Task: estimate the ML-r2SCAN result for CdSe (000-1) covered by ZrGe.
Answer: γ_int -0.26 J/m^2

Task: estimate the ML-r2SCAN result for TiAl3 on Ge(111).
Answer: γ_int 1.00 J/m^2

Q: What does ML-r2SCAN give for ScPt3 on AlGaSb2(001)?
A: The γ_int is 0.22 J/m^2.

Task: estimate the ML-r2SCAN result for ZnTe (001) covered by NbAu2.
Answer: γ_int 1.11 J/m^2

Task: estimate the ML-r2SCAN result for ZnO (000-1) covered by NiSi2.
Answer: γ_int -1.37 J/m^2

Task: estimate the ML-r2SCAN result for ZnO (0001) covered by Au2Ga.
Answer: γ_int 0.48 J/m^2

Q: What does ML-r2SCAN give for CdS (10-10) covered by Er5Ga3?
A: The γ_int is -2.45 J/m^2.

Q: What does ML-r2SCAN give for c-BN (110) covered by YIr2?
A: The γ_int is 3.66 J/m^2.

Q: What does ML-r2SCAN give for Si (110) covered by La3In, with Sb segregated at the interface?
A: The γ_int is -1.05 J/m^2.

Q: What does ML-r2SCAN give for O-terminated diamond (110) covered by CuS2?
A: The γ_int is 1.87 J/m^2.

Task: estimate the ML-r2SCAN result for Si (111) covered by YCu2, with Li segregated at the interface.
Answer: γ_int -0.33 J/m^2

Q: What does ML-r2SCAN give for InGaAs2 (001) covered by Re?
A: The γ_int is 1.45 J/m^2.

Q: What does ML-r2SCAN give for GaAs (110) covered by FeSn?
A: The γ_int is 1.40 J/m^2.

Q: What does ML-r2SCAN give for MnSi on α-Ga2O3(0001)?
A: The γ_int is 0.98 J/m^2.

Task: estimate the ML-r2SCAN result for Mg2Cu on CdSe(0001).
Answer: γ_int -0.74 J/m^2

Q: What does ML-r2SCAN give for CdSe (000-1) covered by Hf5Si3?
A: The γ_int is -0.20 J/m^2.

Task: estimate the ML-r2SCAN result for TiNi2Ga on O-terminated diamond(001).
Answer: γ_int -3.64 J/m^2

Task: estimate the ML-r2SCAN result for ZrRu on c-BN(110).
Answer: γ_int 3.11 J/m^2

Task: estimate the ML-r2SCAN result for InAlAs2 (110) covered by TiCu2Al.
Answer: γ_int 0.96 J/m^2

Task: estimate the ML-r2SCAN result for GaN (10-10) covered by NiGe.
Answer: γ_int 1.71 J/m^2

Q: What does ML-r2SCAN give for AlGaAs2 (001) covered by ZrNi3?
A: The γ_int is 0.83 J/m^2.

Q: What does ML-r2SCAN give for Si (111) covered by HfAl3?
A: The γ_int is 1.10 J/m^2.

Task: estimate the ML-r2SCAN result for Ti3Au on AlGaN2(10-10).
Answer: γ_int -0.20 J/m^2

Task: estimate the ML-r2SCAN result for In2AsP (110) covered by Ti3SiC2.
Answer: γ_int -0.80 J/m^2

Task: estimate the ML-r2SCAN result for GaSb (110) covered by NiGa.
Answer: γ_int 0.83 J/m^2

Task: estimate the ML-r2SCAN result for ZnO (10-10) covered by VP4.
Answer: γ_int 1.20 J/m^2

Task: estimate the ML-r2SCAN result for BAs (110) covered by TiAl3.
Answer: γ_int 1.26 J/m^2

Task: estimate the ML-r2SCAN result for BeTe (110) covered by YIr2.
Answer: γ_int 0.32 J/m^2

Q: What does ML-r2SCAN give for Hf3Ge2 on CdSe(10-10)?
A: The γ_int is 0.07 J/m^2.

Task: estimate the ML-r2SCAN result for ScNi2Ga on AlGaN2(000-1).
Answer: γ_int 0.14 J/m^2

Q: What does ML-r2SCAN give for CdTe (110) covered by Al?
A: The γ_int is 0.85 J/m^2.

Task: estimate the ML-r2SCAN result for GdB6 on InGaAs2(001).
Answer: γ_int 0.47 J/m^2